# Values estimated by a neural network for possibly hypothetical materials (not calculations)

With ML-DFT (r2SCAN), we obtain for tetragonal BaPt<sub>4</sub>Au<sub>8</sub> [I4/mmm] a theoretical density of 17 g cm⁻³.

With ML-DFT (r2SCAN), we obtain for MoV5W6 [Immm] a theoretical density of 14 g cm⁻³.

With ML-r²SCAN+rVV10, we obtain for C14H12BrIP2O4 [P21] a theoretical density of 2.0 g cm⁻³.

Calculations on cubic PuHf<sub>5</sub>N<sub>8</sub> [P4<sub>3</sub>32] with ML-DFT (r2SCAN) yield a theoretical density of 11 g cm⁻³.

With ML-DFT (r2SCAN), we obtain for RbFrS3 [P-1] a theoretical density of 3.8 g cm⁻³.

Calculations on orthorhombic LaYNi<sub>2</sub>Te<sub>5</sub> [Ibam] with ML-DFT (r2SCAN) yield a theoretical density of 6.6 g cm⁻³.

Calculations on orthorhombic Rb<sub>2</sub>MoS<sub>4</sub> [Pnma] with ML-r²SCAN+rVV10 yield a theoretical density of 3.2 g cm⁻³.

Calculations on orthorhombic Ba<sub>6</sub>Y<sub>2</sub>CdTe<sub>11</sub> [Cmmm] with ML-r²SCAN+rVV10 yield a theoretical density of 5.4 g cm⁻³.

With ML-DFT (r2SCAN), we obtain for rhombohedral S<sub>2</sub>Ti<sub>2</sub>Ta<sub>2</sub>N<sub>3</sub> [R-3m] a theoretical density of 8.1 g cm⁻³.

With ML-r²SCAN+U, we obtain for rhombohedral Bi<sub>4</sub>CoTa<sub>3</sub>O<sub>12</sub> [R3] a theoretical density of 10 g cm⁻³.

Calculations on orthorhombic Ra<sub>2</sub>CrIr<sub>2</sub>WO<sub>12</sub> [C222] with ML-DFT (r2SCAN) yield a theoretical density of 8.0 g cm⁻³.

With ML-rev-vdW-DF2, we obtain for orthorhombic HoSc<sub>3</sub>Se [Pbcm] a theoretical density of 5.4 g cm⁻³.

With ML-r²SCAN+rVV10, we obtain for orthorhombic RbLiThSe<sub>3</sub> [Cmcm] a theoretical density of 5.3 g cm⁻³.

With ML-hybrid DFT (HSE06), we obtain for CsNi6P5 [C2/m] a theoretical density of 5.5 g cm⁻³.

Calculations on Li2Mn3Ga2Te8 [F222] with ML-DFT (r2SCAN) yield a theoretical density of 4.8 g cm⁻³.

With ML-DFT (r2SCAN), we obtain for Y3LuAl4 [I41/amd] a theoretical density of 4.9 g cm⁻³.